Machine-learning estimates, not calculations

* P63/mmc MoTe2(0001) deposited on 4H SiC(0001)B: ML-predicted r²SCAN+rVV10 work of separation 0.6 J/m²
* P4/mmm MnAl(001) deposited on R32 Ni3Se2(10-11): ML-predicted r²SCAN+rVV10 work of separation 2.4 J/m²
* Fm-3m Pd(100) deposited on F-43m GaAs(111)B: ML-predicted r²SCAN+rVV10 (remark: this method failed a lab check: work of separation) work of separation 2.8 J/m²
* Pnma TiSi(110) deposited on I41md TaAs(103): ML-predicted r²SCAN+rVV10 work of separation 2.3 J/m²
* P-6m2 LiPd(10-10) on Pm-3m BaNbO3(100): ML-predicted r²SCAN+rVV10 work of separation 2.1 J/m²
* P63/mmc Hf(0001) deposited on R-3m YOF(0001): ML-predicted r²SCAN+rVV10 (remark: this method failed a lab check: work of separation) work of separation 0.8 J/m²
* I-42m V3S(110) on Pm-3m YPd3(110): ML-predicted r²SCAN+rVV10 work of separation 2.9 J/m²
* C2/m Nb6C5(11-1) deposited on C2/c CaAl4O7(100): ML-predicted r²SCAN+rVV10 (remark: this method failed a lab check: work of separation) work of separation 1.6 J/m²